Estimated by a model fitted to DFT

ML-predicted HSE06 gives the Ge_Ga substitutional defect next to one Ag atom in place of a host Ga atom in wurtzite GaN (remark: shallow levels aren't counted) a location of ε(0/-1) above the valence band edge of 1.23 eV.

ML-estimated HSE06 predicts that O replacing a Si atom next to interstitial Fe in low quartz (SiO2) has an energy gain upon O_Si(0) + Fe_i(+1) → O_Si–Fe_i(+1) of 2.83 eV.

ML-predicted HSE06 gives interstitial Cu next to a single O vacancy in monoclinic HfO2 (P21/c) a defect-pair binding energy for v_O(0) + Cu_i(+1) → v_O–Cu_i(+1) of 1.59 eV.

ML-HSE06 predicts that Ni at an interstitial site next to the V_Zr defect in zircon, ZrSiO4 has a binding energy of the neutral pair of 7.39 eV.

estimated HSE06 gives a complex of Ta substituting for Ce and an Y_Ce substitution in ceria (CeO2) (Fm-3m) a neutral complex dissociation energy of 2.92 eV.

ML-predicted HSE06 predicts that Si_int [-2] in GaSb (zinc-blende) has a migration barrier of 1.02 eV.

surrogate HSE06 gives the C_i defect adjacent to a single Cl interstitial in 4H-SiC (P63mc) an association energy for C_i(0) + Cl_i(-1) → C_i–Cl_i(-1) of 2.38 eV.

ML-estimated HSE06 gives Ca on Zr's site next to Y on Hf's site in Hf0.5Zr0.5O2 in hafnia's polar orthorhombic form, with Hf and Zr in alternate (001) planes (remark: shallow levels aren't counted) a transition level for +1/0 relative to the VBM of 0.64 eV.